Estimates for ideal, clean interfaces

With ML-estimated r²SCAN+rVV10, we obtain for Ca(001) on NiSi(111) (MnP structure) (remark: this method has passed no lab check, and failed one on pairs that react) a W_sep of 2.35 J/m^2.
Calculations on a monoclinic Ir4Si5(100)/rhombohedral RbErS2(0001) junction with ML-estimated r²SCAN+rVV10 (remark: this method failed a lab check: work of separation) yield a W_sep of 0.37 J/m^2.